tetragonal PbSc4S3 (I4/mmm, no. 139) was studied in ML-r²SCAN+rVV10, where its elastic modulus (E) equals 136 GPa.